Neural-network predictions for materials that may not exist:

According to ML-r2SCAN+rVV10, the (10-1) surface of RbNa3Ga4Te6 (C2/m) has an ionization energy of 4.4 eV.

According to ML-r2SCAN with HSE06 band edges, Li(Zn) in BaZn2O3 (Immm) (in the growth that favours it most) (remark: further charges may be stable) has a formation energy ΔEf with the Fermi level at the center of the bandgap of -0.5 eV.

According to ML-r2SCAN+rVV10 with HSE06 band edges, tetragonal K2HgO2(001) with a SiO2(110) (I-42d) overlayer has a valence band offset Ev(SiO2) − Ev(K2HgO2) of -4.7 eV.

According to ML-r2SCAN with HSE06 band edges, YCu5/c-BN(110) (remark: this method failed a lab check) has a Schottky barrier to the conduction band of 2.6 eV.

According to ML-r2SCAN+rVV10, the Ti2CCl2/monolayer BiOBr junction has an energy per unit area to separate the interface into unrelaxed slabs of 0.2 J/m^2.

At the ML-r2SCAN level, HfSi/α-Ga2O3(0001) shows a specific interface energy γi of -2.9 J/m^2.

At the ML-r2SCAN level, BHf2C3 (P-3m1) shows an E_form of -0.5 eV atom⁻¹.

According to ML-r2SCAN, quasi-harmonic to first order, ZrFeCoP2 (I-4m2) has an αV/3 at 300 K (r2SCAN) of 8 ppm/K.

At the ML-r2SCAN+rVV10, from the Fermi surface level, Rb2Sn4Bi8Te14Se9 (P-3m1) shows an average unscreened plasma frequency of 0.8 eV.

At the ML-r2SCAN+rVV10 level, amorphous Hf67Ni33 oxynitride with 50% N (remark: a learned potential made the glass) shows a Young modulus of 151 GPa.

According to ML-r2SCAN, the Ca2RuIn (100) surface (Pmma) has an E_vac − EF of 3.0 eV.

At the ML-r2SCAN+rVV10 level, the (100) surface of Zn4CoS5 (I-4) shows an ionization energy of 6.0 eV.

According to ML-r2SCAN, V(Pd)^0 in Ba5La2Pd17 (Cmm2) (Pd-rich) has a formation energy E_f of 0.3 eV.

At the ML-r2SCAN level, the NaIn3S5 (110) surface (Pbam) shows an E_surf of 0.4 J/m^2.

According to ML-PBEsol, Ta3Si2 (P4/mbm) has a predicted band-gap energy of 0.0 eV.

According to ML-r2SCAN+D3, glassy Si12As13Te66Se9 (remark: a learned potential made the glass) has a formation energy per atom of 0.0 eV atom⁻¹.